According to ML-r2SCAN+rVV10 with HSE06 band edges, P63/m Ba4Ta2O9(10-10) on F-43m BN(110) has a hole barrier from Ba4Ta2O9 into BN of 1.00 eV. At the ML-r2SCAN+rVV10 level, RbZr2BeV5GeTe9 [P-6m2] shows a modulus of elasticity in shear of 20.2 GPa. According to ML-HSE06 + spin-orbit coupling, Hg0.3125Zn0.375Cd0.3125Se/In0.5625Al0.4375As on InP(001) (remark: this method failed a lab check) has a hole barrier from Hg0.3125Zn0.375Cd0.3125Se into In0.5625Al0.4375As of -0.32 eV. At the ML-DFT-r2SCAN level, ordered PtGa0.5Al1.5 [Pmc21] shows a plasma frequency ω_p of 5.24 eV. According to ML-r2SCAN+rVV10, glassy (GeO2)0.747(Bi2O3)0.109(SrO)0.103(Nb2O5)0.04 (remark: a learned potential made the glass) has an E_form of -1.88 eV atom⁻¹. According to ML-r2SCAN+U, Mn3Ca2O8 [C2/m] has an effective mass of electrons of 3.0 m0. According to ML-r2SCAN+rVV10 with HSE06 band edges, Nd on Ca's site in Ca2BiF [P21/c] (in the growth that favours it most) (remark: further charges may be stable) has a midgap formation energy of 0.34 eV. At the ML-DFT-r2SCAN level, glassy SnO2–Ga2O3–In2O3 (65.8 mol% SnO2, 23.5 mol% Ga2O3, 10.7 mol% In2O3) (remark: a learned potential made the glass) shows a low-frequency dielectric constant of 14.0.